These calculated values have been blurred a little, so none is exact.

With approximate DFT-r2SCAN, the unrelaxed work of separation for crystalline W$_{3}$YN$_{4}$ on an a-HfSiO$_{4}$ substrate, with 7 interfacial O atoms per nm² (remark: a learned potential made the glass) is about 3.0 J/m².
The hole barrier from the first layer into the second obtained with approximate HSE06 with spin–orbit coupling for the junction between In$_{0.5625}$Al$_{0.4375}$As$_{0.5625}$P$_{0.4375}$ and InP on a (001) InP substrate is about -0.12 eV.
The table lists the approximate DFT-r2SCAN energy relative to the main interface site (in place of As, in the interior of In0.5Al0.5As) for C in place of As at the interface of In0.5Al0.5As on In0.5Ga0.5As(001) (1.44×10¹⁴ per cm²) as about 0.0 eV.
Approximate r2SCAN+rVV10 | P63/m Nb3S4(10-10) on P41212 Ti5Si4(001) | work of separation | 1.75 J/m²
